Estimated by a model fitted to DFT

At the ML-predicted r2SCAN+rVV10 level, FeAl₆(111)/FeNi₃(100) shows a work per unit area to separate the interface into two free surfaces of 4.44 J m-2.